ML-HSE06 hybrid DFT gives monoclinic Cd24Zn7MoO32 [Cm, #8] an estimated E_g of 0.1 eV.
ML-r2SCANh predicts that tetragonal Hg2ZnGeS4 [I-42m, #121] has a low-frequency dielectric constant of 14.
ML-r2SCAN+rVV10 on a learned potential's paths gives Cd interstitial migration in monoclinic Zn2CdS3 [Cc, #9] (ion charge: 2, path: the easiest) a migration energy of 0.5 eV.
ML-HSE06 hybrid DFT predicts that KCaReO5 [P-1] has an estimated E_g of 4.0 eV.
ML-r2SCAN meta-GGA predicts that hexagonal LiMg2OsH7 [P6_3/mmc, #194] has an estimated E_g of 3.8 eV.
ML-r2SCAN meta-GGA predicts that rhombohedral SnGe4Te4S [R3m, #160] has an isotope-pure κ_ph at room temperature, averaged over directions (BTE, r2SCAN) of 1.9 W/m·K.
ML-r2SCAN+rVV10 gives P42/mnm MgTa2O6(100) on P-1 Ca2V2O7(001) (remark: this method failed a lab check) an interfacial work of separation of 1.2 J m⁻².
ML-r2SCAN+rVV10 predicts that rhombohedral Y4Cd7GaAg4 [R-3m, #166] has an incompressibility of 77 GPa.
ML-RPBE gives the (110) monoclinic BaSrLuBiO6 surface [P2_1, #4] a Cl adsorption energy (RPBE) of -0.6 eV.
ML-RPBE gives the (001) surface of InSn2Cd4S8 [P-1] a H adsorption energy (RPBE) of 0.0 eV.
ML-r2SCAN+rVV10 gives amorphous Sn72Pb28 oxide (remark: a learned potential made the glass) a density ρ of 6.9 g/cc.
ML-r2SCAN meta-GGA predicts that Y2Pd3AlGe4 [P-4m2] has a G of 32 GPa.
ML-r2SCAN+U predicts that the (100) surface of MnZrO4 [I41md] has a VBM depth below vacuum of 7.2 eV.
ML-r2SCAN meta-GGA predicts that the (10-14) surface of CrTeAuSe [R3m] has an E_vac − E_F of 5.0 eV.
ML-r2SCAN meta-GGA predicts that Ru with Zn in solid solution (400 K) has a Gibbs free energy of grain boundary segregation of -0.5 eV.
ML-HSE06 + spin-orbit coupling gives In0.125Ga0.875Sb/In0.1875Al0.8125As0.3125Sb0.6875 on GaSb(001) (remark: this method failed a lab check) a CBO (In0.1875Al0.8125As0.3125Sb0.6875 − In0.125Ga0.875Sb) of 0.5 eV.